Surrogate-model predictions

With surrogate HSE06, we obtain for a single As atom replacing O directly beside an interstitial Cu atom in monoclinic HfO2 a binding energy for As_O(-1) + Cu_i(+2) → As_O–Cu_i(+1) of 1.25 eV.